Rough figures, taken from calculations and perturbed at random

Task: estimate the approximate hybrid DFT (HSE06) result for In on Hf's site next to Sc on Hf's site in monoclinic HfO2 (space group P21/c).
Answer: charge-state transition level (−/2−) under the CBM 5.15 eV

Q: What does approximate hybrid DFT (HSE06) give for C on Al's site next to Cl on O's site in α-Al2O3 (space group R-3c) (remark: C_Al–Cl_O can rearrange into a lower defect)?
A: The pair binding energy ((C_Al-Cl_O)•• from C_Al• + Cl_O•, energy released on pairing) is 0.62 eV.

Q: What does approximate hybrid DFT (HSE06) give for Ca_Zr–Mg_Zr in monoclinic ZrO₂ (remark: the host may rearrange around Ca_Zr–Mg_Zr(-1); the host may rearrange around Ca_Zr–Mg_Zr(-2))?
A: The charge-state transition level (−/2−) referenced to the VBM is 1.22 eV.

Task: estimate the approximate hybrid DFT (HSE06) result for Cl_C–N_C in 4H-SiC.
Answer: pair binding energy ((Cl_C-N_C)•• from Cl_C• + N_C•, energy released on pairing) 0.35 eV